A fitted model's guesses for materials that may not exist.

ML-r2SCAN meta-GGA run on Bi3Cr/amorphous alumina stack (remark: a learned potential made the glass; this method failed a lab check) finished: WF_eff = 4.35 eV